| formula | space group | case | functional | remark | result |
|---|---|---|---|---|---|
| Zn0.75Mg0.25Se0.25Te0.75/In0.4375Al0.25Ga0.3125As0.1875Sb0.8125 on InAs(110) | - | - | ML-HSE06 + spin-orbit coupling | this method failed a lab check | barrier height for holes going from Zn0.75Mg0.25Se0.25Te0.75 to In0.4375Al0.25Ga0.3125As0.1875Sb0.8125 -1.0 eV |
| trigonal MgZn2P2(10-11) surface | P-3m1 | from the bulk band edges | ML-HSE06 hybrid DFT | - | VBM depth below vacuum 4.4 eV |
| trigonal Zn2GeO4 | P321 | neutral zinc vacancy defect (Vac_Zn), Zn-rich limit | ML-r2SCAN meta-GGA | - | formation energy 6.7 eV |
| Al0.5Ga0.5P0.8125Sb0.1875/Al0.25Ga0.75As on AlAs0.625P0.375(001) | - | - | ML-HSE06 + spin-orbit coupling | this method failed a lab check | barrier height for holes going from Al0.5Ga0.5P0.8125Sb0.1875 to Al0.25Ga0.75As -0.2 eV |
| rhombohedral Cr2CO | R3m | - | ML-r2SCAN meta-GGA | - | bulk modulus 192 GPa |
| non-crystalline HfTaTiOx (Hf:Ta:Ti = 50:26:24) | - | - | ML-r2SCAN+rVV10 | a learned potential made the glass | E-modulus 126 GPa |
| monoclinic Sc6Ge5(021) surface | C2/m | - | ML-DFT-LDA | - | specific surface energy 1.5 J m-2 |
| monoclinic Sc2ZnGa2(40-1) surface | C2/m | - | ML-r2SCAN meta-GGA | - | specific surface energy 1.3 J m-2 |